Estimates, from a fitted model

Columns: ML-estimated static dielectric constant; ML-estimated band gap [electron-volts]
KMn2Co2SbO6: 12 2.3
NaY2F7: 8 10.5
Ag3BrLi2O5: 9 2.7
Nd2Si2.5Al0.58O3.5N3.42: 12 4.6
LaCe0.016Ta0.1Nb0.9Pb2O6.032: 100 3.1
Pb0.95Sn0.05Te: 420 0.25
Ho2CuO4: 17 1.7
K3O4: 6.7 1.6
La3Ce2Br3Cl2O5: 14 3.1
ZrTiSiO6: 25 3.7
C4H3N2O2RbSe: 4.8 3.0
W3V2O11: 18 1.3
Ba2TaNdO6: 39 4.4
In(BrO3)3 [R-3]: 9 4.8
CuZnIrO4: 13 1.1
CuDy2O6Pb: 17 1.7
Ba0.47Sr0.53SiO3: 10 6.5
CoGeLi2O4: 7.6 3.6
HoTiNbO6: 26 3.7
PbTi0.54Sn0.46O3: 782 3.2
CaZr0.11Ti0.89O3: 240 3.4
Ca2Ir4WO13: 18 0.53
Ba5Er8Mn4O21: 19 2.8
K0.85Na0.15ZnF3: 9 7.5
MgC2(PO5)2: 4.6 8.1
Ba2NdNbSe6: 29 1.1
As2Li3Pr: 22 0.9
NiHfNb2O8: 23 3.0
Bi0.17Y0.83VO4: 15 3.2
Cs2Hf2SN2O9: 10 4.1
CaPr4SiO9: 18 5.2
VO2F: 23 2.3